# Neural-network predictions for real and hypothetical materials (not simulated directly)

| crystal | space group | functional | remark | result |
|---|---|---|---|---|
| GaAs0.0625Sb0.9375/In0.3125Ga0.6875Sb on GaSb(110) | - | ML-HSE06 with spin–orbit coupling | this method failed a lab check | hole barrier from the first layer into the second -0.16 eV |
| Pb7IrO16 | No. 71 | ML-r²SCAN | - | bulk modulus 149 GPa |